Machine-learning estimates, not calculations

[surrogate r2SCAN+rVV10] film of cubic Bi2Ru2O7 (111) on rhombohedral BaNiF6 (11-20) (remark: this method failed a lab check: work of separation): work of separation = 1.64 J/m²
[surrogate r2SCAN+rVV10] I4/mmm HfH2(112) on R-3c Ni3C(11-23): work of separation = 3.5 J/m²